Surrogate-model predictions

With ML-estimated HSE06, we obtain for a nearest-neighbor pair of Se substituting for O and Sc in place of one Hf atom in monoclinic HfO2 a binding energy (attraction positive) for Sc_Hf(-1) + Se_O(+6) → Sc_Hf–Se_O(+5) of 2.07 eV. With ML-estimated r2SCAN, we obtain for S migration by the vacancy mechanism in SiC in P63mc (4H, on C's site, paired with a vacancy of C, charge 0) a long-range migration barrier of 3.91 eV.